At the ML-r2SCAN+rVV10 shifted to the HSE06 gap level, C25H24AgN8O3P in P1 shows a birefringence at long wavelengths of 0.17.

According to ML-r2SCAN+rVV10, RuAl(110) on top of Co-terminated CoSi(111) has a spacing of 1.6 Å.